{"formula": "rhombohedral MgBa2C6O6N6", "sg": "#148", "case": "palladium atom occupying a magnesium lattice site (Pd_Mg)", "xc": "ML-r2SCAN with HSE06 band edges", "remark": "further charges may be stable", "(0/-) thermodynamic transition level above the valence band edge [eV]": 4.49}
{"formula": "orthorhombic SrS3", "sg": "#41", "case": "tellurium atom occupying a sulfur lattice site (Te_S)", "xc": "ML-r2SCAN+rVV10 with HSE06 band edges", "remark": "further charges may be stable", "(0/-) thermodynamic transition level above the valence band edge [eV]": 1.59}
{"formula": "Ca2Lu2Sn7O19", "sg": "P63/mmc", "case": "Zn on Sn's site", "xc": "ML-r2SCAN with HSE06 band edges", "remark": "further charges may be stable", "(0/-) thermodynamic transition level above the valence band edge [eV]": 1.28}
{"formula": "tetragonal CdCuLiSiTe4", "sg": "#82", "case": "lithium on the cadmium site (Li_Cd)", "xc": "ML-HSE06", "remark": "further charges may be stable", "(0/-) thermodynamic transition level above the valence band edge [eV]": 0.08}
{"formula": "YIrF6", "sg": "R-3", "case": "O on F's site", "xc": "ML-HSE06", "remark": "further charges may be stable", "(0/-) thermodynamic transition level above the valence band edge [eV]": 2.14}
{"formula": "cubic Mg3Li18Ba2Cs2I30", "sg": "#225", "case": "magnesium on the lithium site (Mg_Li)", "xc": "ML-HSE06", "remark": "further charges may be stable", "(0/-) thermodynamic transition level above the valence band edge [eV]": 4.04}
{"formula": "monoclinic Cu3Al3Lu6Y4Te21", "sg": "#4", "case": "lutetium vacancy (V_Lu)", "xc": "ML-HSE06", "remark": "further charges may be stable", "(0/-) thermodynamic transition level above the valence band edge [eV]": 0.16}
{"formula": "Cu2CdSiTeSe3", "sg": "Cm", "case": "Al on Si's site", "xc": "ML-r2SCAN with HSE06 band edges", "remark": "further charges may be stable", "(0/-) thermodynamic transition level above the valence band edge [eV]": 0.05}